ML-DFT-HSE06 predicts that a Cd2PdBr8(021) slab (No. 12) (from the bulk band edges) has an ionization potential (IP) of 7.60 eV. ML-r²SCAN+U predicts that a neutral Ba vacancy in Ba2NiO3 (C2/c) (Ba-rich) has a formation energy E_f of 6.45 eV.